Machine-learning estimates, not calculations

* orthorhombic Ni₂Si (101)/spinel ZnCr₂O₄ (110): ML-predicted r2SCAN+rVV10 (remark: this method failed a lab check: work of separation) W_sep 1.89 J/m²
* anti-ThCr2Si2-type Gd₂BiO₂ (001)/cubic RuAl (100): ML-predicted r2SCAN+rVV10 W_sep 3.61 J/m²
* P63/mmc Ti(0001) on Pbam Ru5Si3(010): ML-predicted r2SCAN+rVV10 W_sep 5.47 J/m²
* tetragonal Zr₃GeO₈ (103)/M-LiTa₃O₈ (010): ML-predicted r2SCAN+rVV10 W_sep 1.61 J/m²